Estimated by a model fitted to DFT

- HfZrO4 (Pc), Sb on Hf's site next to interstitial Cr, an ordered alloy: ML-estimated HSE06 binding energy (positive if they attract) (Sb_Hf(+1) + Cr_i(+1) → Sb_Hf–Cr_i(+2)) 0.08 eV
- B3 aluminum arsenide, pair made of Sn incorporated on the Al sublattice and W incorporated on the Al sublattice: ML-estimated HSE06 binding energy (positive if they attract) (Sn_Al(+1) + W_Al(+2) → Sn_Al–W_Al(+3)) -0.58 eV
- 2H-tungsten diselenide, pair made of Ag incorporated on the W sublattice and Mo incorporated on the W sublattice: ML-estimated HSE06 binding energy (positive if they attract) (Ag_W(-3) + Mo_W(0) → Ag_W–Mo_W(-3)) -0.16 eV
- hexagonal boron nitride, pair made of Ba incorporated on the B sublattice and C incorporated on the N sublattice: ML-predicted HSE06 binding energy (positive if they attract) (Ba_B(-1) + C_N(-1) → Ba_B–C_N(-2)) -1.21 eV
- wurtzite zinc(II) oxide (P6_3mc), pair made of Sn incorporated on the Zn sublattice and a C interstitial defect: ML-predicted HSE06 binding energy (positive if they attract) (between neutral defects) 0.94 eV
- o-hafnium dioxide (Pca2_1), pair made of Al incorporated on the Hf sublattice and a Na interstitial defect: estimated HSE06 binding energy (positive if they attract) (Al_Hf(-1) + Na_i(-1) → Al_Hf–Na_i(-2)) 0.38 eV
- zinc-blende Si0.5Ge0.5, pair made of C incorporated on the Si sublattice and Sn incorporated on the Si sublattice, ordered mixed crystal: surrogate HSE06 binding energy (positive if they attract) (Fermi level at the conduction band's bottom) 0.15 eV
- baddeleyite (zirconium oxide), pair made of N incorporated on the O sublattice and Sn incorporated on the Zr sublattice: ML-estimated HSE06 binding energy (positive if they attract) (N_O(+2) + Sn_Zr(0) → N_O–Sn_Zr(+2)) 0.47 eV
- diamond cubic silicon, pair made of substitutional As and a Li interstitial defect: estimated HSE06 binding energy (positive if they attract) (between neutral defects) 0.04 eV
- molybdenite (molybdenum(IV) sulfide) (P6_3/mmc), pair made of Al incorporated on the Mo sublattice and Re incorporated on the Mo sublattice: estimated HSE06 binding energy (positive if they attract) (Al_Mo(-3) + Re_Mo(+1) → Al_Mo–Re_Mo(-2)) 1.17 eV
- anatase titania, pair made of Na incorporated on the Ti sublattice and a Ti-site vacancy: ML-estimated HSE06 binding energy (positive if they attract) (Fermi level at the conduction band's bottom) -0.76 eV
- tetragonal rutile stannic oxide, pair made of Ta incorporated on the Sn sublattice and a K interstitial defect: ML-HSE06 binding energy (positive if they attract) (between neutral defects) -0.26 eV
- corundum (aluminium oxide), pair made of Nb incorporated on the Al sublattice and the O self-interstitial: surrogate HSE06 binding energy (positive if they attract) (Nb_Al(+1) + O_i(-2) → Nb_Al–O_i(-1)) 2.16 eV
- hexagonal La2O3 (P-3m1), P on La's site next to a vacancy of La: ML-predicted HSE06 binding energy (positive if they attract) (P_La(-3) + v_La(-3) → P_La–v_La(-6)) -0.82 eV
- beta-silicon nitride, pair made of C incorporated on the Si sublattice and Ga incorporated on the Si sublattice: ML-HSE06 binding energy (positive if they attract) (Fermi level at the valence band's top) 0.61 eV
- alpha-quartz SiO2 (P3221), Na on Si's site next to Sb on Si's site: ML-estimated HSE06 binding energy (positive if they attract) (Fermi level at the valence band's top) -0.01 eV